Output of a DFT surrogate

- Sr7TaTi2N9 (P21/m): ML-r2SCAN meta-GGA hole mass 3.3 m_e
- copper zinc silicide (Cu5Zn2Si) (I4/mmm): ML-r2SCAN meta-GGA plasma frequency 8.00 eV
- tin tantalum palladium silicide (SnTaPdSi2) (C2/m): ML-r2SCAN meta-GGA bulk modulus 134 GPa
- PtGeAs (P21/c), Ge vacancy: ML-r2SCAN with HSE06 band edges (remark: further charges may be stable) transition level above valence band (+1/0) 0.17 eV
- Li2Te2O5 (Pbcn): ML-r2SCAN meta-GGA electronic permittivity 3.66
- junction between AlAs and Zn0.6875Cd0.3125S0.625Se0.375 on a (001) GaAs substrate: ML-HSE06+SOC (remark: this method failed a lab check) hole barrier from the first layer into the second 0.77 eV
- Mg (0001) bonded to TiO2 (110) (brookite structure): ML-r2SCAN+rVV10 (remark: this method failed a lab check) work of separation 1.43 J/m²
- Ba2Ga8B2Sb4O27 (P4/mnc): ML-r2SCAN meta-GGA (remark: without LO-TO splitting) highest zone-center phonon 1133 cm-1
- Hf2CN (I41/amd): ML-r2SCAN meta-GGA bulk modulus 265 GPa
- cubic RbCl (110) on cubic BaF2 (111): ML-r2SCAN+rVV10 with HSE06 band edges valence offset (film less substrate) 1.81 eV
- LiAlOTe (R3m): ML-r2SCAN meta-GGA formation energy -1.74 eV/atom
- TaMoN on Si(001): ML-r2SCAN with HSE06 band edges (remark: this method failed a lab check) electron barrier 0.53 eV
- amorphous Ta79Ge21 oxide: ML-r2SCAN+rVV10 (remark: a learned potential made the glass) formation energy -2.78 eV/atom
- RuP2 (Pnnm), Hf on P's site: ML-HSE06 hybrid DFT (remark: further charges may be stable) transition level above valence band (+1/0) 0.56 eV
- Ca4SiTe2 (Pnma), neutral Te vacancy, Te-rich: ML-r2SCAN meta-GGA formation energy 4.24 eV
- potassium nickel iodide (K6NiI8) (Fm-3m): ML-HSE06 hybrid DFT predicted band gap 3.06 eV
- Na2Nb5N8 (P2/c), (10-1) surface: ML-r2SCAN meta-GGA work function 3.00 eV
- glassy La33Te67: ML-r2SCAN meta-GGA (remark: a learned potential made the glass) static dielectric constant 25.3
- calcium indium arsenide (Ca5In2As6) (Pbam), (010) facet: ML-r2SCAN+rVV10 ionization potential 3.09 eV
- non-crystalline Hf46Zr40Cu14: ML-r2SCAN meta-GGA (remark: a learned potential made the glass) density 10.20 g/cm³
- Co (Im-3m), dilute Hg solute: ML-r2SCAN meta-GGA heat of solution from its element 2.12 eV
- α-Ga2O3 (0001) with a Mo2N overlayer: ML-r2SCAN with HSE06 band edges (remark: this method failed a lab check) electron barrier 0.89 eV
- lead zirconium oxide (PbZrO3) (Pbam), H interstitial: an ML model of the study of a defect (r2SCAN, against HSE06's band edges) (remark: further charges may be stable) defect's formation energy in mid-gap, under the growth that favours it 0.72 eV
- manganese chromium iron fluoride (MnCrFeF8) (P21/m): ML-r2SCAN+U and HSE06 electronic permittivity 2.48